All values below are estimates from a machine-learned model of what the named method would give, not calculations or measurements. Some random noise has been added.

With exchange and correlation described by ML-predicted DFT-HSE06, the E_b (positive means attraction) for neutral pair from neutral constituents for Sb on Se's site next to interstitial Hf in zinc-blende ZnSe (F-43m) is 3.47 eV.
With ML-predicted DFT-HSE06, the Eb (neutral pair from neutral constituents, > 0 is attractive) for Ru replacing Si neighboring C replacing O in sinoite (disilicon dinitride oxide) is 3.6 eV.
ML-predicted DFT-HSE06 binding energy of the complex (neutral defects, positive = bound) for a nearest-neighbor S_i–N_i pair in c-BN: 4.07 eV.
Using ML-predicted DFT-HSE06, we find that the E_b (neutral pair from neutral constituents, > 0 is attractive) for the Co(i)–V(La) center in rhombohedral lanthanum aluminate is 6.2 eV.
If ML-predicted DFT-HSE06 is used for a defect pair of a Hf interstitial defect and an Au interstitial defect in 3C-carborundum (No. 216), the resulting association energy (neutral pair from neutral constituents, > 0 is attractive) is 3.1 eV.
With exchange and correlation described by ML-predicted DFT-HSE06, the binding energy (positive if they attract) (between neutral defects) for the titanium interstitial paired with manganese on the hafnium site in monoclinic hafnium zirconate (HfZrO₄) (Pc, no. 7, ordered arrangement of the alloy atoms) is 6.4 eV.
Within ML-predicted DFT-HSE06, the association energy (> 0 is attractive) for neutral defects for Cd-site Co complexed with Te-site Sb in zinc-blende cadmium telluride (F-43m) comes to 1.6 eV.
Note that the ML-predicted DFT-HSE06 pair binding strength (energy by which the neutral pair lies below its separate neutral constituents) for the nearest-neighbour configuration of an adsorbed H atom and Hf at a site normally held by Mo in 1L-MoSe₂ is 2.5 eV.
Method: ML-predicted DFT-HSE06; property: E$_{bind}$ for neutral defects (positive = bound); structure: F on the C site paired with vanadium on the Si site in 4H-silicon carbide; value: 2.02 eV.
Going by ML-predicted DFT-HSE06, the association energy for neutral defects (positive means attraction) for interstitial Nb next to interstitial Nb in rutile SnO2 (P42/mnm) should be about -0.3 eV.
This section concerns a pair made of a manganese atom occupying a zirconium lattice site and a palladium interstitial defect in monoclinic ZrO2 (P21/c, #14), whose pair binding energy (neutral defects, energy cost of separating the pair) in ML-predicted DFT-HSE06 is about 4.7 eV.
Density functional theory with ML-predicted DFT-HSE06 puts the binding energy E$_{b}$ (isolated defects minus complex) for neutral defects for a beryllium–oxygen defect pair (Be$_\text{Si}$–O$_\text{N}$) in beta-silicon nitride at about 5.6 eV.
ML-predicted DFT-HSE06 | As on F's site next to O on F's site in CaF2 (Fm-3m) | binding energy (positive if they attract) (between neutral defects) | 2.5 eV
For reference, the ML-predicted DFT-HSE06 complex binding energy (> 0 is attractive) for neutral defects for a defect pair of the Fe interstitial and substitutional Ti on the Be site in wurtzite BeO (P63mc) is about -0.44 eV.
